# Machine-learning estimates for known or invented materials

compound  symmetry  theory  electron-phonon resistivity at 300 K [micro-ohm cm]
Ir5InP  P4/mbm  ML-r²SCAN  32.5
orthorhombic Pd3Se2  Cmcm, orthorhombic  ML-PBEsol + spin-orbit coupling  55
monoclinic MnSi2P4  Cm, monoclinic  ML-GGA-PBEsol  65
PdCr  Pm-3m  ML-GGA-PBEsol  26.2
TbTi2Ge2  I4/mmm  ML-GGA-PBEsol  45.1
orthorhombic CrCo6Al5  Cmmm, orthorhombic  ML-GGA-PBEsol  27.0
monoclinic Na4B5C5  C2/m, monoclinic  ML-r²SCAN  20.9
monoclinic Ac6C2O2N  C2/m, monoclinic  ML-GGA-PBEsol  54
trigonal Sc4Si3  P3, trigonal  ML-r²SCAN  109
GdCoGa5  P4/mmm  ML-r²SCAN  16.3
cubic Ca2Pd6In  Fm-3m, cubic  ML-r²SCAN  7.5
monoclinic La3Ni4Cu2  C2/m, monoclinic  ML-GGA-PBEsol  47
cubic Dy2ZnAg  Fm-3m, cubic  ML-GGA-PBEsol  30.9
monoclinic Rh2Mn3Al5  C2, monoclinic  ML-r²SCAN  67
cubic Lu2AuZn  Fm-3m, cubic  ML-r²SCAN  21.3
LaVSi  P4/mmm  ML-PBEsol + spin-orbit coupling  79
tetragonal Ti4TaN5  I4/m, tetragonal  ML-r²SCAN  23.1
RuRh2  Pmmn  ML-r²SCAN  10.5
hexagonal LaNiIn  P-62m, hexagonal  ML-r²SCAN  91
cubic SrCa3Cu  Pm-3m, cubic  ML-r²SCAN  19.1
Ti10Mn6N  P-31m  ML-r²SCAN  114
rhombohedral LuNb2N3  R-3m, rhombohedral  ML-r²SCAN  35.2
tetragonal Ba8ThTaIn3Ge  P4mm, tetragonal  ML-PBEsol + spin-orbit coupling  128
AlSi2  P6/mmm  ML-GGA-PBEsol  5.9
orthorhombic Sb3B4  Immm, orthorhombic  ML-PBEsol + spin-orbit coupling  12.1
Ho3Ni6Pt2  Im-3m  ML-r²SCAN  47
Sc3NiN4  P-6m2  ML-r²SCAN  54
cubic Sc3ZrAs4  Pm-3m, cubic  ML-r²SCAN  18.4
hexagonal Pt3Hg  P63/mmc, hexagonal  ML-r²SCAN  23.4
orthorhombic Ni5Pt  Cmmm, orthorhombic  ML-GGA-PBEsol  3.17
Li3Ag3In8  Pmmm  ML-r²SCAN  15.6
CsSrYAu2  P21/m  ML-r²SCAN  84